GeMoO4 (space group Pbcn)
functional: ML-r2SCAN+U
E_form: -1.90 eV/atom

RhPtGa2 (space group P4/mmm, tetragonal)
functional: ML-r2SCAN
E_form: -0.59 eV/atom